(110) Ba5Au3 surface (C2/m, monoclinic)
functional: ML-RPBE
energy of nitrogen adsorption with the revised Perdew–Burke–Ernzerhof (RPBE) functional: -0.5 eV